Estimated by a model fitted to DFT

compound & theory & remark & ideal work of separation (W$_{sep}$) [J m⁻²] \\
\hline
Sr$_{3}$V$_{2}$O$_{8}$ (0001) with a Mg (0001) overlayer & surrogate r2SCAN+rVV10 & this method failed a lab check: work of separation & 0.49 \\
Nb (110) with a Zr$_{2}$Se (110) overlayer & surrogate r2SCAN+rVV10 & - & 2.99 \\
I41md TaP(001) on Fd-3m LiGa(100) & surrogate r2SCAN+rVV10 & - & 3.21 \\
C2/c YNbO4(010) on P21/m TiS3(001) & surrogate r2SCAN+rVV10 & - & 0.32 \\
CdZnTe$_{2}$ (100) [zincblende (110)] with a HfN (100) overlayer & surrogate r2SCAN+rVV10 & this method failed a lab check: work of separation & 0.94 \\
TiIr$_{3}$ (111) with a HoHg (111) overlayer & surrogate r2SCAN+rVV10 & - & 3.55 \\
TaNi$_{2}$ (112) with a SrSn (111) overlayer & surrogate r2SCAN+rVV10 & - & 2.31 \\
RhSi (110) with a Cu (110) overlayer & surrogate r2SCAN+rVV10 & - & 3.03 \\